Approximate values: calculated results with some random noise added.

With approximate r2SCAN+rVV10 with HSE06 band edges, the Ev(ZrSe3) - Ev(GeS) for the GeS/ZrSe3 vdW heterojunction (remark: this method failed a lab check: barrier for holes) is about -0.2 eV.
In this work, the Ev(MoSi2N4) - Ev(WTe2) for WTe2 on MoSi2N4 (remark: this method failed a lab check: barrier for holes) at the approximate r2SCAN+rVV10 with HSE06 band edges level is about -1.24 eV.
For a system consisting of the In2Se3-oct/CdI2 vdW heterojunction (remark: this method failed a lab check: barrier for holes), the approximate r2SCAN+rVV10 with HSE06 band edges Ev(CdI2) - Ev(In2Se3-oct) is about 0.0 eV.
In the case of the PtTeSe/phosphorene vdW heterojunction (remark: this method failed a lab check: barrier for holes), the Ev(phosphorene) - Ev(PtTeSe) from approximate r2SCAN+rVV10 with HSE06 band edges is -0.1 eV.
Here the Ev(ZrS3) - Ev(HfS2) for the HfS2/ZrS3 vdW heterojunction (remark: this method failed a lab check: barrier for holes) is given by approximate r2SCAN+rVV10 with HSE06 band edges as about 0.63 eV.
The approximate r2SCAN+rVV10 with HSE06 band edges prediction for the Ev(WSSe) - Ev(Mo0.5W0.5Se2) of the MoxW1−xSe2 (x = 0.5)/WSSe vdW heterojunction (remark: this method failed a lab check: barrier for holes) is 0.26 eV.
Q: What is the approximate r2SCAN+rVV10 with HSE06 band edges Ev(MoSeTe) - Ev(ZrSe2) for ZrSe2 on MoSeTe (remark: unreliable, as it has next to no gap; this method failed a lab check: barrier for holes)? A: about 0.5 eV.
According to approximate r2SCAN+rVV10 with HSE06 band edges, the Ev(MoS2) - Ev(Mo0.25W0.75Te2) for the MoxW1−xTe2 (x = 0.25)/MoS2 vdW heterojunction (remark: this method failed a lab check: barrier for holes) equals about -1.2 eV.
Density functional theory with approximate r2SCAN+rVV10 with HSE06 band edges puts the Ev(GaS) - Ev(HfS2) for HfS2 on GaS (remark: this method failed a lab check: barrier for holes) at -0.23 eV.
When the AlOCl/InOBr vdW heterojunction (remark: this method failed a lab check: barrier for holes) is treated with approximate r2SCAN+rVV10 with HSE06 band edges, the Ev(InOBr) - Ev(AlOCl) is about 0.62 eV.
